* Na2Ba2NpO6 [C2/m]: ML-r²SCAN electron effective mass 17.3 m_0
* iron(110)/lanthanum oxyorthosilicate (100): ML-r²SCAN+rVV10 (remark: this method failed a lab check) work of separation (WoS) 1.30 J/m2
* K5Sc3F14 [P4/mnc]: ML-HSE06 predicted Eg 8.74 eV
* TiSn15S32 [R-3m], Vac_S^{0} defect, in the sulfur-rich limit: ML-r²SCAN+rVV10 E_form 1.68 eV
* Be4CuS5 [R3m]: ML-r²SCAN+rVV10 formation energy from the elements -1.00 eV/atom
* MgRhPtGa [F-43m]: ML-r²SCAN G-modulus 51 GPa
* Pd3Bi2Se2 [I213]: ML-HSE06 predicted Eg 0.00 eV
* BeAgAs3CO11 [R3]: ML-r²SCAN (remark: without LO-TO splitting) ω_max(Γ) 1282 1/cm